crystal; symmetry; method; valence band DOS mass [m_0]
hafnium titanium zinc nitride (HfTiZn₈N₈); P2/c; ML-r2SCAN; 2.26
lanthanum manganese indium oxide (LaMnInO₃); Cmcm; ML-r2SCAN+rVV10; 3.84
C₂₀H₁₆Br₂O₈; P1̄; ML-r2SCAN+rVV10; 6.9
RbTaO3; R-3; ML-r2SCAN; 12.1
barium yttrium protactinium selenide (Ba₂YPaSe₆); P2₁/c; ML-r2SCAN+rVV10; 3.71
calcium magnesium oxide (CaMgO₂); P1̄; ML-r2SCAN; 4.8
cesium copper molybdenum oxide (CsCuMo₃O₁₀); Pmc2₁; ML-r2SCAN+U; 10.2
Ba2MnB6O12; R-3; ML-r2SCAN+U; 8.0
BaZrTeO6; P312; ML-r2SCAN; 6.8
BaMn2Se3; Cmcm; ML-r2SCAN+rVV10; 2.37
thallium chromium oxide (Tl₃CrO₃); P2₁/m; ML-r2SCAN+rVV10; 1.50
Cl3 F2 K2 Sb1; P1̄; ML-r2SCAN+rVV10; 5.3
Cl2 H12 Sr7; P6̄; ML-r2SCAN; 8.6
LaCe4ScTl6Se12; P21/m; ML-r2SCAN+rVV10; 19.5
lead cobalt tantalum oxide (Pb₅CoTa₂O₁₁); Cmcm; ML-r2SCAN+U; 2.86
barium yttrium silver selenide (BaYAgSe₃); C2/m; ML-r2SCAN+rVV10; 0.80